Machine-learning estimates, not calculations

1. rhombohedral Ba3Nb2O8(0001) with a tetragonal K2UO4(001) overlayer: surrogate r²SCAN+rVV10 work of interfacial separation 0.51 J m⁻²
2. tetragonal CaZnF4(101) with an orthorhombic Pd7Se4(110) overlayer: surrogate r²SCAN+rVV10 (remark: this method failed a lab check: work of separation) work of interfacial separation 0.68 J m⁻²
3. Pbcn FeAl3Si2(110) on P21 Te2O5(10-1): surrogate r²SCAN+rVV10 (remark: this method failed a lab check: work of separation) work of interfacial separation 3.2 J m⁻²
4. trigonal Si3N4(10-10) with an orthorhombic LaFeO3(100) overlayer: surrogate r²SCAN+rVV10 work of interfacial separation 4.07 J m⁻²
5. hexagonal Ti(0001) with a cubic Cu(100) overlayer: surrogate r²SCAN+rVV10 work of interfacial separation 4.25 J m⁻²
6. cubic Li2AgSb(110) with a tetragonal BaTiO3(100) overlayer: surrogate r²SCAN+rVV10 work of interfacial separation 1.4 J m⁻²
7. Pnma BiF3(101) on I41/a BaMoO4(112): surrogate r²SCAN+rVV10 work of interfacial separation 0.81 J m⁻²
8. tetragonal Nb3B2(100) with an orthorhombic MoGe2(001) overlayer: surrogate r²SCAN+rVV10 work of interfacial separation 6.32 J m⁻²